Machine-learning estimates, not calculations

We ran surrogate HSE06 on a nearest-neighbor Mn_{i}–In_{Al} pair in α-aluminum oxide and found that its binding energy (E_F = E_v + E_g/2, energy released on pairing) is 0.2 eV.

We ran ML-estimated HSE06 on a nearest-neighbor O_{i}–Mo_{Ga} pair in monoclinic gallium(III) oxide and found that its binding energy (E_F = E_v + E_g/2, energy released on pairing) is 0.98 eV.

We ran surrogate HSE06 on a nearest-neighbor S_{O}–Na_{Si} pair in low quartz (silica) and found that its binding energy (Na_{Si}^- + S_{O}^0 ⇌ (Na_{Si}-S_{O})^-, energy released on pairing) is 4.19 eV.

We ran ML-predicted HSE06 on a nearest-neighbor Ga_{In}–Ag_{In} pair in bixbyite indium(III) oxide and found that its binding energy (Ag_{In}^2- + Ga_{In}^0 ⇌ (Ag_{In}-Ga_{In})^2-, energy released on pairing) is 0.06 eV.

We ran estimated HSE06 on a vacancy of Sr next to interstitial Ni in tetragonal SrTiO3 (I4/mcm) and found that its binding energy (V_{Sr}^0 + Ni_{i}^2+ ⇌ (V_{Sr}-Ni_{i})^2+, energy released on pairing) is 1.17 eV.

We ran surrogate HSE06 on a nearest-neighbor Co_{i}–C_{Sb} pair in gallium antimonide and found that its binding energy (n-type limit, E_F = E_c, energy released on pairing) is 0.38 eV.

When a nearest-neighbor Fe_{i}–C_{O} pair in rutile titanium dioxide (P42/mnm) is calculated with ML-HSE06, the binding energy (C_{O}^6+ + Fe_{i}^+ ⇌ (C_{O}-Fe_{i})^7+, energy released on pairing) is -0.06 eV.

When a nearest-neighbor Ti_{Zr}–Fe_{Zr} pair in HZO (Pc) (alloy in an ordered configuration) is calculated with ML-predicted HSE06, the binding energy (neutral pair from neutral constituents, energy released on pairing) is 0.16 eV.

When a nearest-neighbor Lu_{Hf}–Be_{Hf} pair in monoclinic hafnia (P21/c) is calculated with surrogate HSE06, the binding energy (Be_{Hf}^+ + Lu_{Hf}^- ⇌ (Be_{Hf}-Lu_{Hf})^0, energy released on pairing) is 1.1 eV.

We ran estimated HSE06 on a nearest-neighbor K_{i}–Sc_{Si} pair in sinoite (disilicon dinitride oxide) and found that its binding energy (Sc_{Si}^- + K_{i}^+ ⇌ (Sc_{Si}-K_{i})^0, energy released on pairing) is 1.13 eV.

We ran estimated HSE06 on a nearest-neighbor F_{i}–Cl_{i} pair in silicon and found that its binding energy (Cl_{i}^+ + F_{i}^+ ⇌ (Cl_{i}-F_{i})^2+, energy released on pairing) is 0.17 eV.

We ran surrogate HSE06 on a nearest-neighbor Cr_{i}–V_{C} pair in carbon (Fd-3m) and found that its binding energy (V_{C}^0 + Cr_{i}^+ ⇌ (V_{C}-Cr_{i})^+, energy released on pairing) is 7.03 eV.

When a nearest-neighbor Li_{i}–Hf_{Al} pair in aluminum nitride is calculated with estimated HSE06, the binding energy (p-type limit, E_F = E_v, energy released on pairing) is -0.43 eV.

We ran estimated HSE06 on Sc on W's site next to interstitial Na in 2H-WS2 (P63/mmc) and found that its binding energy (neutral pair from neutral constituents, energy released on pairing) is 1.86 eV.

We ran ML-estimated HSE06 on a nearest-neighbor N_{i}–Cl_{i} pair in 4H-silicon carbide (P63mc) and found that its binding energy (Cl_{i}^- + N_{i}^- ⇌ (Cl_{i}-N_{i})^2-, energy released on pairing) is 0.76 eV.

When a nearest-neighbor Cd_{La}–C_{La} pair in hexagonal lanthana is calculated with ML-predicted HSE06, the binding energy (C_{La}^4+ + Cd_{La}^+ ⇌ (C_{La}-Cd_{La})^5+, energy released on pairing) is 0.37 eV.

When a nearest-neighbor V_{Ge}–Be_{Ge} pair in rutile germania (P42/mnm) is calculated with surrogate HSE06, the binding energy (Be_{Ge}^2- + V_{Ge}^- ⇌ (Be_{Ge}-V_{Ge})^3-, energy released on pairing) is 0.3 eV.

When a nearest-neighbor V_{S}–Na_{Mo} pair in 2H-molybdenum disulphide is calculated with surrogate HSE06, the binding energy (Na_{Mo}^2- + V_{S}^- ⇌ (Na_{Mo}-V_{S})^3-, energy released on pairing) is 0.83 eV.

We ran surrogate HSE06 on a nearest-neighbor In_{Zn}–Fe_{Zn} pair in IGZO (P2/m) (alloy in an ordered configuration) and found that its binding energy (Fe_{Zn}^+ + In_{Zn}^+ ⇌ (Fe_{Zn}-In_{Zn})^2+, energy released on pairing) is -0.31 eV.

When C on Mg's site next to interstitial H in MgO (Fm-3m) is calculated with ML-estimated HSE06, the binding energy (C_{Mg}^- + H_{i}^- ⇌ (C_{Mg}-H_{i})^2-, energy released on pairing) is 3.67 eV.

When C on O's site next to a vacancy of O in cubic Y2O3 (Ia-3) is calculated with ML-HSE06, the binding energy (n-type limit, E_F = E_c, energy released on pairing) is 0.06 eV.

We ran ML-estimated HSE06 on a nearest-neighbor Cl_{i}–Ga_{Ce} pair in ceria (cerium dioxide) and found that its binding energy (Ga_{Ce}^+ + Cl_{i}^+ ⇌ (Ga_{Ce}-Cl_{i})^2+, energy released on pairing) is 1.42 eV.

We ran ML-predicted HSE06 on a nearest-neighbor Ti_{Ge}–Lu_{Ge} pair in germanium and found that its binding energy (p-type limit, E_F = E_v, energy released on pairing) is 0.45 eV.

We ran ML-predicted HSE06 on a nearest-neighbor Mn_{Zr}–Mg_{Zr} pair in m-zirconium dioxide and found that its binding energy (Mg_{Zr}^+ + Mn_{Zr}^+ ⇌ (Mg_{Zr}-Mn_{Zr})^2+, energy released on pairing) is 0.35 eV.

We ran ML-predicted HSE06 on F on As's site next to Mg on Al's site in zinc-blende AlAs (F-43m) and found that its binding energy (F_{As}^2+ + Mg_{Al}^- ⇌ (F_{As}-Mg_{Al})^+, energy released on pairing) is 1.65 eV.

When As on Ga's site next to Cl on As's site in zinc-blende GaAs (F-43m) is calculated with ML-predicted HSE06, the binding energy (neutral pair from neutral constituents, energy released on pairing) is 1.48 eV.

We ran surrogate HSE06 on a nearest-neighbor Cu_{i}–Re_{Ge} pair in zinc-blende SiGe (alloy in an ordered configuration) and found that its binding energy (neutral pair from neutral constituents, energy released on pairing) is 1.08 eV.

We ran ML-estimated HSE06 on a nearest-neighbor H_{i}–Mo_{In} pair in CuAu-type GaInAs2 (alloy in an ordered configuration) and found that its binding energy (Mo_{In}^+ + H_{i}^+ ⇌ (Mo_{In}-H_{i})^2+, energy released on pairing) is -0.13 eV.

We ran ML-estimated HSE06 on B on Zn's site next to P on S's site in zinc-blende ZnS (F-43m) and found that its binding energy (n-type limit, E_F = E_c, energy released on pairing) is 0.7 eV.

When La on Zn's site next to Si on Zn's site in zinc-blende ZnSe (F-43m) is calculated with surrogate HSE06, the binding energy (La_{Zn}^+ + Si_{Zn}^0 ⇌ (La_{Zn}-Si_{Zn})^+, energy released on pairing) is 0.41 eV.

When a nearest-neighbor Ge_{Ga}–Ca_{Ga} pair in gallium nitride is calculated with surrogate HSE06, the binding energy (Ca_{Ga}^0 + Ge_{Ga}^+ ⇌ (Ca_{Ga}-Ge_{Ga})^+, energy released on pairing) is 0.25 eV.

We ran ML-HSE06 on a nearest-neighbor O_{i}–Sn_{In} pair in indium phosphide and found that its binding energy (n-type limit, E_F = E_c, energy released on pairing) is 0.09 eV.